ML-r²SCAN+rVV10 gives monoclinic plutonium hafnium titanium selenide Pu₃HfTi₄Se₁₆ (#10) a bulk modulus (K) of 38 GPa.